{"compound": "CeSeO₃", "space_group": "Pnma, #62", "method": "ML-r²SCAN+U shifted to the HSE06 gap", "Δn(λ → ∞)": 0.09}
{"compound": "MnAl₂SeSO₃", "space_group": "P1, #1", "method": "ML-r²SCAN+rVV10 and PBEsol+U", "largest effective transverse piezoelectric coefficient of a clamped film [C m⁻²]": 0.5}